{"compound": "amorphous Se97Si3", "method": "ML-r2SCAN+rVV10", "remark": "a learned potential made the glass", "Young modulus [GPa]": 11.3}
{"compound": "Mg in the Cu matrix (T = 600 K)", "method": "ML-r2SCAN", "segregation free energy at grain boundaries (ΔF_seg) [eV]": -0.46}
{"compound": "rhombohedral Bi2GeTe4(0001)/tetragonal Sm2O2Te(103) heterostructure", "method": "ML-r2SCAN+rVV10 with HSE06 band edges", "remark": "4f levels left out", "VBO (film − the substrate) [eV]": -0.43}
{"compound": "Y5Ge3 on 3C-SiC(110)", "method": "ML-r2SCAN", "energy per unit interface area [J m-2]": 1.75}
{"compound": "Cs2RbCu2F7", "space_group": "I4/mmm", "method": "ML-HSE06", "predicted VBM–CBM gap [eV]": 3.29}
{"compound": "Ag", "space_group": "Fm-3m", "system": "dilute Al solute", "method": "ML-r2SCAN", "solution energy relative to the elemental solute [eV]": -0.16}
{"compound": "Tc in Ir at 600 K", "method": "ML-r2SCAN", "segregation free energy at grain boundaries (ΔF_seg) [eV]": -0.06}
{"compound": "CaSiSr", "space_group": "F-43m, no. 216", "system": "calculated at 300 K", "method": "ML-r2SCAN", "isotopically pure lattice thermal conductivity [W/mK]": 5.8}
{"compound": "CuS4SnTi (110)", "space_group": "Imma, no. 74", "method": "ML-r2SCAN", "specific surface energy [J m-2]": 0.37}
{"compound": "Ga9NiPt4Ru3", "space_group": "R-3, no. 148", "method": "ML-r2SCAN", "modulus of rigidity (G) [GPa]": 64}
{"compound": "Cu7InN2", "space_group": "Fm-3m, no. 225", "method": "ML-r2SCAN", "formation energy from the elements [eV per atom]": 0.15}
{"compound": "CaZnSnN2", "space_group": "Pbcn", "method": "ML-r2SCAN+rVV10", "m_h [mₑ]": 0.77}
{"compound": "amorphous Pb0.51Ta0.49O1.735", "method": "ML-r2SCAN+rVV10", "remark": "a learned potential made the glass", "formation energy E_f [eV per atom]": -2.41}
{"compound": "tetragonal Ba3In2O6(001) deposited on rhombohedral RbLaO2(0001)", "method": "ML-r2SCAN+rVV10", "remark": "this method failed a lab check", "work of separation [J m-2]": 0.28}
{"compound": "Ge2YZn4", "space_group": "P4/nbm, no. 125", "method": "ML-PBEsol", "K_0 [GPa]": 85}
{"compound": "trigonal HfS2(0001)/tetragonal LaCuOSe(101) heterostructure, lattice match 2", "method": "ML-r2SCAN+rVV10 with HSE06 band edges", "VBO (film − the substrate) [eV]": -1.17}
{"compound": "Co2Cu9O12Sn", "space_group": "I4/mcm, no. 140", "method": "ML-r2SCAN+U", "remark": "without LO-TO splitting", "highest Γ-point phonon frequency [cm-1]": 672}
{"compound": "LaAl", "space_group": "Pm-3m", "system": "(110) surface", "method": "ML-r2SCAN", "adsorption energy E_ads of Cl at the r2SCAN level [eV]": -2.77}
{"compound": "amorphous Hf0.52Si0.24Al0.12Ge0.12O1.94", "method": "ML-r2SCAN", "remark": "a learned potential made the glass", "ε_s": 11.4}
{"compound": "CdAlSbSe", "space_group": "Pmn21", "system": "(010) surface", "method": "ML-r2SCAN+rVV10", "ionization potential (IP) [eV]": 5.01}
{"compound": "Br3Li7O2", "space_group": "I4/mmm, no. 139", "method": "ML-r2SCAN", "formation energy from the elements [eV per atom]": -1.85}
{"compound": "α-GaGeTe(0001) covered by cubic NiAl(110)", "method": "ML-r2SCAN+rVV10 with HSE06 band edges", "remark": "this method failed a lab check", "electron injection barrier [eV]": 0.38}
{"compound": "AlCsN5Si2W", "space_group": "P3, no. 143", "method": "ML-r2SCAN+rVV10", "formation energy from the elements [eV per atom]": -1.11}
{"compound": "Al2Mg3Zn7", "space_group": "R-3m, no. 166", "method": "ML-r2SCAN", "K_0 [GPa]": 72}